Machine-learning estimates, not calculations

compound	system	theory	energy lowering upon pairing, Au_C(+1) + H_i(+1) → Au_C–H_i(+2) [eV]
4H-SiC	one Au atom in place of a host C atom and a single H interstitial on neighbouring sites	surrogate HSE06	0.64